Machine-learning estimates, not calculations

surrogate r2SCAN+rVV10 run on SrCN2(01-12) grown on SnO2(100) finished: work of separation = 0.77 J/m²
surrogate r2SCAN+rVV10 run on CdF2(111) grown on YOF(0001) finished: work of separation = 1.32 J/m²
surrogate r2SCAN+rVV10 run on Im-3m Fe(100) on Fm-3m KF(100) (remark: this method failed a lab check: work of separation) finished: work of separation = 0.07 J/m²
surrogate r2SCAN+rVV10 run on Im-3m Ta(110) on P-6m2 NbN(10-11) finished: work of separation = 4.6 J/m²